These calculated values have been blurred a little, so none is exact

Crystal & Space group & Case & Theory & Remark & Charge-state transition level (3+/2+) referenced to the VBM [eV] \\
\hline
monoclinic HfO2 & P21/c & Lu on Hf's site next to N on O's site & approximate DFT-HSE06 & the host may rearrange around Lu_Hf–N_O(+3); the host may rearrange around Lu_Hf–N_O(+2) & 1.54 \\